Within ML-r²SCAN, with HSE06's ε∞, SrCrFe4AsO12 (P-1) is found to have a static dielectric constant of 17.3.

Within ML-r²SCAN and r²SCAN+rVV10, Rb2Si2S5 (C2/c) is found to have a static dielectric constant of 6.29.

LuGeSe3 (P-31m) was studied in ML-r²SCAN and r²SCAN+rVV10, where its static dielectric constant equals 11.2.

Cs2Cr2O7 (C2/c) was studied in ML-DFT-r2SCAN, where its static dielectric constant equals 6.03.

Within ML-DFT-r2SCAN, CaTi2SnO6 (Amm2) is found to have a static dielectric constant of 20.7.

Within ML-DFT-r2SCAN, AlO(OH) (Pmn21) is found to have a static dielectric constant of 9.2.

ZnMn11O16 (C222) was studied in ML-r²SCAN+U and HSE06, where its static dielectric constant equals 11.3.

Sr3SnS4 (Pmm2) was studied in ML-r²SCAN+rVV10, where its static dielectric constant equals 31.2.

Within ML-r²SCAN+U and HSE06, Ra2LaTaO6 (C2/m) is found to have a static dielectric constant of 40.8.

Ta2VO7 (I422) was studied in ML-r²SCAN+U and HSE06, where its static dielectric constant equals 48.8.

Within ML-r²SCAN and r²SCAN+rVV10, TaI2Cl2 (Immm) is found to have a static dielectric constant of 7.6.

Li6Mn2O7 (C2/c) was studied in ML-r²SCAN+U and HSE06, where its static dielectric constant equals 13.3.

Within ML-r²SCAN+U and HSE06, NdFeS3 (Pnma) is found to have a static dielectric constant of 24.9.

LiMg2(CO3)2(OH)·H2O (P-1) was studied in ML-r²SCAN and r²SCAN+rVV10, where its static dielectric constant equals 5.54.

Within ML-DFT-r2SCAN, Sr2Nb4CuAs3O21 (C2/c) is found to have a static dielectric constant of 23.1.

Ba3CaSm8F32 (P1) was studied in ML-PBE0, where its static dielectric constant equals 11.1.

Within ML-r²SCAN and r²SCAN+rVV10, Ba4BiPO (I4mm) is found to have a static dielectric constant of 29.8.

Zn2In2GaAgF12 (P312) was studied in ML-r²SCAN+U and HSE06, where its static dielectric constant equals 8.5.

Within ML-DFT-r2SCAN, Sc2Hf2O7 (Pmm2) is found to have a static dielectric constant of 33.3.

Within ML-PBEsol+U, CoAs2O6 (P-31m) is found to have a static dielectric constant of 11.3.

Within ML-r²SCAN and HSE06, Mg3Be7H20 (Pc) is found to have a static dielectric constant of 7.5.

Within ML-DFT-r2SCAN, YC(BO3)2 (R-3) is found to have a static dielectric constant of 9.6.

Within ML-DFT-r2SCAN, MgZn3Sn4S3O9 (P21/c) is found to have a static dielectric constant of 11.4.

Within ML-DFT-r2SCAN, AcRhC2 (P41) is found to have a static dielectric constant of 28.8.